Sr2Ge3O8 [P21/c] by ML-r2SCAN0 → static relative permittivity 7.8